Rough figures, taken from calculations and perturbed at random.

The approximate r²SCAN number for the upper bound on the migration barrier (in all three dimensions) of vanadium hopping between interstitial positions in corundum alumina (R3̄c, q = +2, unpaired electrons: 3) is 3.51 eV.
The value we adopt for the approximate r2SCAN+rVV10 with HSE06 band edges electron barrier of Re(0001) on LiCl(001) (rock salt structure) is 3.93 eV.
For a pair made of a Li interstitial defect and B incorporated on the Si sublattice (Liᵢ–B_Si) in quartz (silica) (P3₂21) (remark: the host may rearrange around B_Si–Li_i(-2); some electrons of B_Si–Li_i(-2) may be the host's own; B_Si–Li_i(-2) may not be converged), the transition level above valence band (0/-2) expected from approximate r²SCAN is about 6.8 eV.
In the approximate r²SCAN description of a pair made of O incorporated on the P sublattice and N incorporated on the P sublattice (O_P–N_P) in gallium phosphide (GaP), the binding energy (positive if they attract) (N_P(0) + O_P(+1) → N_P–O_P(+1)) is 0.40 eV.
With exchange and correlation described by approximate r²SCAN, the lowest energy found relative to the nearest pair (charge +2, 3.68 Å apart) for a pair made of an O vacancy defect and Y incorporated on the La sublattice (v_O–Y_La) in hexagonal lanthanum oxide is about 0.16 eV.
The short answer is that the approximate HSE06+SOC electron barrier from the first layer into the second for InAs0.1875Sb0.8125/In0.625Ga0.375Sb on InAs0.1875Sb0.8125(001) (remark: a layer has next to no gap) is about 0.3 eV.
The approximate r²SCAN number for the metastable transition level above valence band (0/-1) of a pair made of Zn incorporated on the Al sublattice and Ge incorporated on the Al sublattice (Zn_Al–Ge_Al) in α-alumina is 5.91 eV.
Method: approximate r²SCAN; property: segregation energy (from the interior of Ge); structure: Zn in place of Ge at the interface of GaAs on Ge(110) (1.46×10¹⁴ per cm²); value: -0.13 eV.
In the approximate PBE0 description of Be on Ga's site next to Zn on Ga's site in β-Ga2O3 (C2/m), the binding energy (positive if they attract) (Be_Ga(0) + Zn_Ga(-1) → Be_Ga–Zn_Ga(-1)) is about 0.11 eV.
We report the approximate r²SCAN segregation energy (from the interior of In0.25Ga0.75As) for N replacing As at the interface between In₀.₂₅Ga₀.₇₅As and the GaAs(001) substrate (0.78×10¹⁴ per cm²) as 0.0 eV.
This section concerns a VRh₃ contact on InP(100) (remark: this method failed its lab check), whose electron barrier in approximate r2SCAN with HSE06 band edges is 0.52 eV.
Question: For Be in place of Ga or In at the interface of In0.5Ga0.5P on GaAs(001) (1.56×10¹⁴ per cm²), what is the segregation energy (from the interior of In0.5Ga0.5P) in approximate HSE06? Answer: about -0.14 eV.
In the case of a Σ5(210) Cu GB with S_Cu at the tight site in a cell enlarged by a factor of 2, the segregation energy per defect from approximate r2SCAN (VASP, on a learned potential's structure, cutoff ev: 450, mesh ang: 32) is -1.31 eV.
Property: segregation energy (from the interior of Si); system: Cl as an interstitial at the interface of GaP on Si(001) (1.69×10¹⁴ per cm²); approximate HSE06 value: about -0.2 eV.
The approximate r2SCAN (Ansatz, on a learned potential's structure, mesh ang: 24, spin orbit: True) result for the segregation energy per defect of a Σ11(113) grain boundary in Ir with Si for its tight atom is about 0.3 eV.
In the approximate r²SCAN description of a solid solution of silver in tantalum at a temperature of 400 K, the segregation energy at the deepest site is about -0.4 eV.
